Formula	Symmetry	Method	Bulk modulus B0 [GPa]
Mn5Al4MgC10	P3m1	ML-r2SCAN	178
Cu3SiSe3	R-3	ML-r²SCAN+rVV10	50.8
Sn2P2S7	P2_1/c	ML-r2SCAN	14.0
Mg2Sr2Ba2H7Cl4F	Pmm2	ML-r2SCAN	41.4
Sc2AgC	R-3m	ML-r2SCAN	94
PtPd5Mg2	Pbam	ML-r2SCAN	152
W3Pt4Cu4Cr	P-42m	ML-r2SCAN	237
NaY3Te2	C2/c	ML-r2SCAN	45.5
Tl2TiOS2	P21/c	ML-r²SCAN+rVV10	23.6
Ti2ScLiO6	Pmc2_1	ML-r2SCAN	157
ZrNb3	Cmcm	ML-r2SCAN	143
RbY5Hg4PbS13	Pmm2	ML-r2SCAN	42.7
Sc7Cl12	R3	ML-r2SCAN	26.6
Ru15CuB24	P3m1	ML-r2SCAN	310
Bi2SbAsO8	P-1	ML-r²SCAN+rVV10	138
Ag2InScCa6Sr10	Fm-3m	ML-r2SCAN	17.5